SnRbGeSiP3 in Pnma by ML-DD-r²SCANH with spin-orbit coupling → estimated E_gap 1.98 eV
La in I4/mmm, dilute solid solution of iridium by ML-DFT (r2SCAN) → heat of solution ΔH_sol from the pure element -0.91 eV
CdPb2S3 in I4/m, at 300 K by ML-r²SCAN+rVV10 → κ_lat without phonon-isotope scattering 0.96 W/(m·K)
Ir(100)/monolayer GeS junction by ML-r²SCAN+rVV10 → work of adhesion W_adh for rigid separation 3.47 J m⁻²
ZnZr2Hf2O9 in C2/m by ML-DFT (r2SCAN) (remark: without LO-TO splitting) → maximum zone-center phonon frequency (no LO-TO splitting) 771 cm^-1
NbNdO4 in P2/c, at 300 K by ML-DFT (r2SCAN) → κ_lat without phonon-isotope scattering 6.6 W/(m·K)
trigonal GeO2(01-11) with a Ta(100) overlayer, coincidence cell 2 by ML-r²SCAN+rVV10 with HSE06 band edges (remark: this method failed a lab check) → φBn 0.41 eV
Ag3ScRb3S3O3 in Pmma by ML-r²SCAN+rVV10 → estimated E_gap 0.00 eV
ZnMg2O3 in Cmc2_1, copper atom occupying a magnesium lattice site (Cu_Mg) by ML-r²SCAN with HSE06 band edges (remark: further charges may be stable) → (1−/0) defect level above the top of the valence band 3.62 eV
crystalline Ta3MoN4 on amorphous HfO2 by ML-DFT (r2SCAN) (remark: a learned potential made the glass; this method failed a lab check) → EWF 4.76 eV
La3YZr4O14 in P21/c by ML-hybrid DFT (HSE06) → estimated E_gap 5.58 eV
Ta5Ru6Pd in Immm by ML-DFT (r2SCAN) → incompressibility 266 GPa
PtNi2Fe(221) in Cmcm by ML-DFT (r2SCAN) → surface energy σ 2.06 J m⁻²
Sn2TiO4 in P4_2/mbc, nitrogen atom occupying an oxygen lattice site (N_O) by ML-hybrid DFT (HSE06) (remark: further charges may be stable) → (0/1+) defect level above the top of the valence band 0.17 eV
Pd(111) on top of ZnF2(110) (rutile structure) by ML-r²SCAN+rVV10 (remark: this method failed a lab check) → separation work 0.71 J m⁻²
Sn(100)/monolayer SnSe2 junction by ML-r²SCAN+rVV10 → work of adhesion W_adh for rigid separation 0.70 J m⁻²
HfCeO4 in I4_1/a, hafnium–cerium anti-site defect pair, charge: 0 by ML-DFT (r2SCAN) → total energy change on exchanging the positions of two nearby atoms 0.70 eV
Ti8C5(0001) deposited on Al5C3N(0001) by ML-r²SCAN+rVV10 (remark: this method failed a lab check) → ideal work of separation (W_sep) 2.43 J m⁻²
Mg2CaSe3 in Immm by ML-hybrid DFT (HSE06) → high-frequency dielectric constant 5.63
In2K2Te3 in Fmm2 by ML-r²SCAN+rVV10 → electron effective mass 0.34 m_0
Mn5V4 in I4/mmm, diffusion of interstitial manganese, path: the easiest by ML-r²SCAN on a learned potential's paths → diffusion energy barrier 0.42 eV
InGaP (In content 43.75%)–Ge heterointerface grown on InP(001) by ML-HSE06 + SOC (remark: this method failed a lab check) → valence band offset (In0.4375Ga0.5625P relative to Ge) -0.85 eV
Sc3Mo in contact with a-ZrO2 by ML-DFT (r2SCAN) (remark: a learned potential made the glass; this method failed a lab check) → EWF 3.58 eV
Co4Y7BaSi12 in Cmmm by ML-DFT (r2SCAN) → shear modulus of elasticity 66 GPa